Machine-learning estimates for real and hypothetical materials (not simulated directly).

1. I4/mmm TaNi2 (112) on R-3m GaGeTe (0001): ML-r2SCAN+rVV10 (remark: this method failed a lab check) work of separation W_sep 1.5 J m-2
2. P-3m1 BaMg2Bi2 (0001) on P2_1/c LaTaO4 (100): ML-r2SCAN+rVV10 (remark: this method failed a lab check) work of separation W_sep 1.0 J m-2
3. P-6m2 WC(10-10) on I41/a BaWO4(101): ML-r2SCAN+rVV10 (remark: this method failed a lab check) work of separation W_sep 0.3 J m-2
4. F-43m CuI (110) on Pm-3m BaSnO3 (100): ML-r2SCAN+rVV10 (remark: this method failed a lab check) work of separation W_sep 0.5 J m-2
5. Fm-3m Li3Sb(100) on P42/mnm TiO2(100): ML-r2SCAN+rVV10 (remark: this method failed a lab check) work of separation W_sep 1.1 J m-2
6. Pmc2_1 AlGaN2 (100) [wurtzite (11-20)] on Fd-3m ZnGa2O4 (100): ML-r2SCAN+rVV10 (remark: this method failed a lab check) work of separation W_sep 3.7 J m-2
7. Pm-3n Nb3Au (100) on Pm-3m VRh3 (100): ML-r2SCAN+rVV10 (remark: this method failed a lab check) work of separation W_sep 5.3 J m-2
8. Pm-3m TbZn (110) on Fm-3m Au (111): ML-r2SCAN+rVV10 (remark: this method failed a lab check) work of separation W_sep 3.0 J m-2
9. I-4 ZnGa2Se4(100) on P42/mnm Bi2MgO6(101): ML-r2SCAN+rVV10 (remark: this method failed a lab check) work of separation W_sep 1.3 J m-2
10. P-3m1 MgBr2 (0001) on Cmcm Ta3N5 (001): ML-r2SCAN+rVV10 (remark: this method failed a lab check) work of separation W_sep 0.3 J m-2
11. P-3m1 HfSe2 (0001) on P6_3mc CdSe (10-10): ML-r2SCAN+rVV10 (remark: this method failed a lab check) work of separation W_sep 0.2 J m-2
12. Fm-3m PbS(100) on P21/c ZrO2(11-1): ML-r2SCAN+rVV10 (remark: this method failed a lab check) work of separation W_sep 0.6 J m-2
13. I4_1/amd Mo2N (001) on I4/mcm Ta2Ni (211): ML-r2SCAN+rVV10 (remark: this method failed a lab check) work of separation W_sep 4.6 J m-2
14. R-3m SrSn2As2 (0001) on Fm-3m NaBr (100): ML-r2SCAN+rVV10 (remark: this method failed a lab check) work of separation W_sep 0.3 J m-2
15. Fd-3m Si(100) on Pnnm FeP2(001): ML-r2SCAN+rVV10 (remark: this method failed a lab check) work of separation W_sep 2.7 J m-2
16. P4_2/nmc Nb4O5 (101) on P4_2/mnm ZnF2 (100): ML-r2SCAN+rVV10 (remark: this method failed a lab check) work of separation W_sep 1.7 J m-2
17. P6_3mc PbI2 (0001) on R3m InSe (0001): ML-r2SCAN+rVV10 (remark: this method failed a lab check) work of separation W_sep 0.2 J m-2
18. P6_3/mmc Os (10-10) on I-43m Ca4Al6O13 (100): ML-r2SCAN+rVV10 (remark: this method failed a lab check) work of separation W_sep 1.1 J m-2
19. Fddd TiSi2 (010) on R-3m Sr2NI (10-11), coincidence cell 2: ML-r2SCAN+rVV10 (remark: this method failed a lab check) work of separation W_sep 0.7 J m-2
20. Pnma Ca3SiO (110) on Fm-3m NiSi2 (111): ML-r2SCAN+rVV10 (remark: this method failed a lab check) work of separation W_sep 1.7 J m-2
21. Fd-3m C (110) on C2/m AlWO4 (20-1): ML-r2SCAN+rVV10 (remark: this method failed a lab check) work of separation W_sep 1.3 J m-2
22. I4/mmm TiAl3 (101) on I4mm BaSrTi2O6 (100) [perovskite (110)]: ML-r2SCAN+rVV10 (remark: this method failed a lab check) work of separation W_sep 2.0 J m-2
23. Pca2_1 ZrO2 (100) on F-43m AlSb (110): ML-r2SCAN+rVV10 (remark: this method failed a lab check) work of separation W_sep 1.0 J m-2
24. Pa-3 CuS2 (100) on Fm-3m LaP (100), coincidence cell 2: ML-r2SCAN+rVV10 (remark: this method failed a lab check) work of separation W_sep 0.9 J m-2